Estimated by a model fitted to DFT

Th (110) on a β-W (110) substrate / estimated r2SCAN+rVV10 / work of separation 4.04 J/m²
BiOBr (001) on an AgBr (100) substrate / estimated r2SCAN+rVV10 / work of separation 0.47 J/m²
Si2N2O (110) on a Na2PtO2 (011) substrate / estimated r2SCAN+rVV10 / work of separation 1.71 J/m²
Cr3Si (111) on an Er (0001) substrate / estimated r2SCAN+rVV10 / work of separation 3.94 J/m²
Pb-terminated PbTiO3 (100) (tetragonal perovskite structure)–Co (0001) interface / estimated r2SCAN+rVV10 (remark: this method failed a lab check: a work of adhesion's change between two substrates) / work of separation 0.98 J/m²
CoSi2 (110) on a BaMoO4 (101) substrate / estimated r2SCAN+rVV10 (remark: this method failed a lab check: work of separation) / work of separation 0.6 J/m²
CaTiO3 (100) (orthorhombic perovskite structure)–TiN (001) interface / estimated r2SCAN+rVV10 (remark: this method failed a lab check: a work of adhesion's change between two substrates) / work of separation 1.35 J/m²
Pbam Y4C5(010) on R-3m SrSn2As2(0001) / estimated r2SCAN+rVV10 / work of separation 1.24 J/m²
Hf (0001) on an AuSn4 (110) substrate / estimated r2SCAN+rVV10 / work of separation 2.91 J/m²
RuAl (100) on a SnO2 (101) substrate / estimated r2SCAN+rVV10 (remark: this method failed a lab check: work of separation) / work of separation 3.22 J/m²
NaCl (100) on a LaCuOSe (101) substrate / estimated r2SCAN+rVV10 / work of separation 0.48 J/m²
InN (11-20) on an YCuS2 (100) substrate / estimated r2SCAN+rVV10 / work of separation 1.06 J/m²
Pnma PtSi(100) on R-3m RbHoS2(11-20) / estimated r2SCAN+rVV10 (remark: this method failed a lab check: work of separation) / work of separation 1.34 J/m²
P-3m1 HfTe2(0001) on P63/mmc Nb2AlC(0001) / estimated r2SCAN+rVV10 / work of separation 1.69 J/m²
hexagonal BN (0001) on a ScPtSb (100) substrate / estimated r2SCAN+rVV10 / work of separation 0.35 J/m²
CrB4 (101) on a ZrRu (110) substrate / estimated r2SCAN+rVV10 / work of separation 4.03 J/m²